Surrogate-model predictions

ZnO, complex formed by Zn-site Be and Zn-site Sn
functional: surrogate DFT-HSE06
association energy for Fermi energy at mid-gap (> 0 is attractive): 0.18 eV

monoclinic ZrO$_{2}$, complex formed by O-site N and K at an interstitial site
functional: surrogate DFT-HSE06
association energy for N$_{O}^{•••••}$ + K$_{i}^{•}$ -> (N$_{O}$-K$_{i}$)$^{••••••}$ (> 0 is attractive): -0.34 eV

C (space group Fd-3m), Si on C's site next to Sn on C's site
functional: ML-predicted DFT-HSE06
association energy for Si$_{C}^{×}$ + Sn$_{C}^{×}$ + h⁺ -> (Si$_{C}$-Sn$_{C}$)$^{•}$ (> 0 is attractive): -2 eV

CuAu-I ordered GaInAs$_{2}$ (space group P$\bar{4}$m2), complex formed by In-site Sn and Li at an interstitial site, ordered alloy
functional: estimated DFT-HSE06
association energy for neutral pair from neutral constituents (> 0 is attractive): -0.35 eV